Estimated by a model fitted to DFT

According to ML-estimated DFT-HSE06, Ag on Hf's site next to Y on Hf's site in monoclinic HfO2 (space group P21/c) has an E_bind (> 0 is attractive) for Ag_Hf[1+] + Y_Hf[0] ⇌ (Ag_Hf-Y_Hf)[1+] of 0.74 eV.
According to estimated DFT-HSE06, Al on Ga's site next to Mo on Ga's site in beta-Ga2O3 (space group C2/m) has an E_bind (> 0 is attractive) for Al_Ga[0] + Mo_Ga[2+] ⇌ (Al_Ga-Mo_Ga)[2+] of -0.04 eV.
According to estimated DFT-HSE06, an yttrium–gallium defect pair (Y_Ga–Ga_i) in wurtzite gallium nitride (space group P6_3mc) has an E_bind (> 0 is attractive) for E_F at midgap of 1 eV.